Surrogate-model predictions

[estimated HSE06] m-HfO2, W-on-Hf substitution and a single Cd atom replacing Hf side by side: binding energy at E_F = the host's own trapped hole's level = 0 eV